Within ML-r2SCAN+rVV10, the R-3c LaAlO3(10-14)/F-43m InSb(110) interface (remark: this method failed a lab check) is found to have a work of separation of 0.6 J/m^2.
Within ML-r²SCAN, La6Ga3Ge3Pt2 (C2/m, monoclinic) is found to have a Drude plasma energy ħΩ_p of 2.0 eV.
Indium replacing cadmium in AlCdPSe (R3m, rhombohedral) was studied in ML-r2SCAN+rVV10 with HSE06 band edges (remark: further charges may be stable), where its E(1+/0) - E_VBM equals 2.3 eV.
Within ML-r²SCAN, amorphous Y50Si50 oxide (remark: a learned potential made the glass) is found to have an E_form of -3.4 eV/atom.